ML estimates for materials that may not exist (not simulated directly):

| Compound | Symmetry | System | Theory | Remark | Result |
|---|---|---|---|---|---|
| Mg36Hf4BiN3 | No. 164 | - | ML-r2SCAN | - | elastic tensor component C44 29.0 GPa |
| CaNd2SnC | P4/mmm | - | ML-r2SCAN | - | volume 26.4 Å³ per atom |
| Sr2CaGa4 | No. 71 | - | ML-r2SCAN | - | elastic tensor component C13 23 GPa |
| Dy3Sb5Se12 | R3m | - | ML-optB86b-vdW | 4f moments left out | net spin moment 0.000 Bohr magnetons per atom |
| TiRh5P | No. 123 | - | ML-r2SCAN | - | σ_abs/V for a small spherical nanoparticle in water at λ = 400–700 nm 8.17 μm²/μm³ |
| MgSnAsP | No. 24 | oxygen on the arsenic site, in the growth regime where the defect forms most readily | ML-r2SCAN+rVV10 with HSE06 band edges | further charges may be stable | formation energy (charge -1, Fermi level at VBM) 3.66 eV |
| PaHfMoRe3 | P63mc | - | ML-r2SCAN | - | crystal binding energy relative to isolated atoms 7.09 eV per atom |
| rubidium tetrafluoroborate | No. 25 | - | ML-r2SCAN | - | highest long-wavelength LO phonon frequency ω_LO 1183 cm-1 |
| La2Pt4Rh3Sn | No. 115 | - | ML-r2SCAN | - | imaginary part of the interband dielectric function at 2 eV 22.0 |
| R-3m Sb(0001) on R-3m RbLaSe2(10-14), fit 2 | - | - | ML-r2SCAN+rVV10 | - | smallest cross-interface atomic separation 3.42 angstrom |
| MgSnB2Ru3 | Fmm2 | - | ML-r2SCAN | - | imaginary part of the interband dielectric function at 0.75 eV 26.7 |
| YHfSc3O8 | No. 4 | - | ML-r2SCAN+SOC | - | spin-splitting parameter α of the valence band 0.0734 eV Å |
| Ra3GeO4 | No. 31 | - | ML-HSE06 | - | electronic contribution to the polarizability 21.2 Å³ per formula unit |
| BaCa3Sn10O6N12 | P1 | - | ML-r2SCAN+SOC | - | valence-band spin-splitting energy 0.05 meV |
| HfV(PO4)3 | No. 2 | - | ML-r2SCAN shifted to the HSE06 gap+SOC | - | refractive index for 589 nm light polarised parallel to the c-axis 2.11 |
| Y2Au/SiGe (110) interface | - | - | ML-r2SCAN with HSE06 band edges | this method failed a lab check | barrier height Φ_Bp 0.47 eV |